Approximate values from a learned model for real and hypothetical materials (not first-principles results):

SrAgSF (P4/nmm, No. 129) by ML-r2SCAN+rVV10 => phonon free energy at 100 K 25 meV per atom